ML-DFT-r2SCAN predicts that AgAs₃Cr₈Se₁₆ in P4̄m2, tetragonal has a volume of 22 Å³/atom.